- tetragonal intermetallic TiNb$_{4}$Ru$_{3}$ (I$\bar{4}$2m, #121): ML-GGA-PBEsol room-temperature resistivity 25.2 uOhm cm
- hexagonal intermetallic NiCo$_{2}$SnGa$_{2}$ (P6$_{3}$/mmc, #194), (10$\bar{1}$0) facet: ML-RPBE RPBE ΔE$_{ads}$(*C) 2.65 eV